Surrogate-model predictions

crystal; theory; remark; result
P4/nmm ThOS(001) on Fm-3m NaCl(100); ML-estimated r2SCAN+rVV10; -; ideal work of separation (W_sep) 0.6 J m⁻²
Bi2O2Se(101) (I4/mmm)/GeS(100) (Pnma) stack; ML-estimated r2SCAN+rVV10; -; ideal work of separation (W_sep) 0.4 J m⁻²
Ti5Si3(10-11) (P6_3/mcm)/LaCd(100) (Pm-3m) stack; ML-estimated r2SCAN+rVV10; -; ideal work of separation (W_sep) 2.6 J m⁻²
Mg2SiO4(100) (Pnma)/ScPO4(110) (I4_1/amd) stack; ML-estimated r2SCAN+rVV10; -; ideal work of separation (W_sep) 0.8 J m⁻²
BaCu2O2(100) (I4_1/amd)/ZrSe2(0001) (P-3m1) stack; ML-estimated r2SCAN+rVV10; -; ideal work of separation (W_sep) 0.7 J m⁻²
Si3Ge(112) (P-4m2) [diamond structure (110)]/Ca3SiO(100) (Pnma) stack; ML-estimated r2SCAN+rVV10; -; ideal work of separation (W_sep) 1.7 J m⁻²
Imm2 Cu2SnTe3(010) on P42/mnm Ti2N(210); ML-estimated r2SCAN+rVV10; -; ideal work of separation (W_sep) 2.1 J m⁻²
Co2B(101) (I4/mcm)/TaP(001) (I4_1md) stack; ML-estimated r2SCAN+rVV10; -; ideal work of separation (W_sep) 5.2 J m⁻²
TbZn(100) (Pm-3m)/Ta2B(001) (I4/mcm) stack; ML-estimated r2SCAN+rVV10; -; ideal work of separation (W_sep) 3.7 J m⁻²
SrCaGe(100) (Pnma)/BaMg2Bi2(10-11) (P-3m1) stack; ML-estimated r2SCAN+rVV10; -; ideal work of separation (W_sep) 0.8 J m⁻²
ZrN(100) (Fm-3m)/ZrRu(110) (Pm-3m) stack; ML-estimated r2SCAN+rVV10; -; ideal work of separation (W_sep) 2.6 J m⁻²
film of CoAl(110) on PbO(001) (litharge type); ML-estimated r2SCAN+rVV10; this method failed a lab check: a work of adhesion's change between two substrates; separation work 0.7 J m⁻²
R-3m PtCoO2(11-20) on Immm RbO(013); ML-estimated r2SCAN+rVV10; this method failed a lab check: work of separation; ideal work of separation (W_sep) 0.4 J m⁻²
Fd-3m HfMo2(110) on Fd-3m Bi2Ru2O7(110); ML-estimated r2SCAN+rVV10; -; ideal work of separation (W_sep) 5 J m⁻²
HoHg(100) (Pm-3m)/SrAg5(10-10) (P6/mmm) stack; ML-estimated r2SCAN+rVV10; -; ideal work of separation (W_sep) 2.4 J m⁻²
film of Fe(110) on SiC(11−20) (4H structure); ML-estimated r2SCAN+rVV10; this method failed its lab check; separation work 3.7 J m⁻²